Neural-network predictions for known or invented materials.

[ML-r2SCAN] Ba2RbO3Br (space group C2/c): binding energy E_pol of a hole polaron = 248 meV
[ML-r2SCAN] Ba3In2MoO9 (space group Immm): binding energy E_pol of a hole polaron = 217 meV
[ML-r2SCAN] Ca2Mg4Zn7P2O18 (space group Pmc21): binding energy E_pol of a hole polaron = 382 meV
[ML-r2SCAN+rVV10 and r2SCAN] Ag3TaO4 (space group P-43m): binding energy E_pol of a hole polaron = 107 meV
[ML-r2SCAN+rVV10 and r2SCAN] SiBr2Se6 (space group C2/m): binding energy E_pol of a hole polaron = 27.5 meV
[ML-r2SCAN+rVV10 and r2SCAN] Ba2CuInS4 (space group P-4m2): binding energy E_pol of a hole polaron = 66 meV
[ML-r2SCAN] CaLaGa3S7 (space group P21): binding energy E_pol of a hole polaron = 75 meV
[ML-r2SCAN+rVV10 and r2SCAN] SiAs2 (space group Pnma): binding energy E_pol of a hole polaron = 2.29 meV
[ML-r2SCAN+rVV10 and r2SCAN] HgNdSe2 (space group R-3m): binding energy E_pol of a hole polaron = 27.5 meV
[ML-r2SCAN+rVV10 and r2SCAN] Mn2CaTe3 (space group P-3m1): binding energy E_pol of a hole polaron = 23.9 meV
[ML-r2SCAN] Mg4V2O9 (space group P-3c1): binding energy E_pol of a hole polaron = 338 meV
[ML-r2SCAN+rVV10 and r2SCAN] BaLaCuSeS2 (space group Cmcm): binding energy E_pol of a hole polaron = 64 meV
[ML-r2SCAN+rVV10 and r2SCAN] SiMoSeS3 (space group P-6m2): binding energy E_pol of a hole polaron = 2.50 meV
[ML-r2SCAN+rVV10 and r2SCAN] MnIn3AsTe4 (space group P1): binding energy E_pol of a hole polaron = 10.9 meV
[ML-r2SCAN+rVV10 and r2SCAN] Ba3S4Br2 (space group C2/c): binding energy E_pol of a hole polaron = 107 meV
[ML-r2SCAN] Ca11AlP9 (space group P21/m): binding energy E_pol of a hole polaron = 47 meV
[ML-r2SCAN+rVV10 and r2SCAN] BaErAgO3 (space group Cmcm): binding energy E_pol of a hole polaron = 174 meV
[ML-r2SCAN+rVV10 and r2SCAN] Gd2H3SeO4 (space group P21/c): binding energy E_pol of a hole polaron = 204 meV
[ML-r2SCAN+rVV10 and r2SCAN] AcSbSe3 (space group P21/m): binding energy E_pol of a hole polaron = 26.7 meV
[ML-r2SCAN] Ba3Sn2GeO9 (space group P1): binding energy E_pol of a hole polaron = 292 meV
[ML-r2SCAN+rVV10 and r2SCAN] NH4PO2 (space group P21/c): binding energy E_pol of a hole polaron = 405 meV
[ML-r2SCAN] KLa2HO3 (space group P31m): binding energy E_pol of a hole polaron = 345 meV
[ML-r2SCAN+rVV10 and r2SCAN] TlYSe2 (space group R-3m): binding energy E_pol of a hole polaron = 26.1 meV
[ML-r2SCAN] Ba7Ce7Ga2S24 (space group P1): binding energy E_pol of a hole polaron = 83 meV